- (010)-oriented La10Hf2O19 surface [Cmc21], from the bulk band edges: ML-HSE06 IP 5.99 eV
- a-SiSeS (atomic ratio Si:Se:S = 24:29:47): an ML model of a learned potential mass density 2.30 g cm⁻³
- SnGeBiPd3 [Cmc21]: ML-r2SCAN formation energy per atom -0.35 eV atom⁻¹
- Zn0.5Cd0.5Se/In0.6875Ga0.3125As0.5P0.5 heterojunction, (001) orientation, at the in-plane lattice constant of InP: ML-HSE06 + SOC (remark: this method failed a lab check) band offset CBM(In0.6875Ga0.3125As0.5P0.5) − CBM(Zn0.5Cd0.5Se) -0.12 eV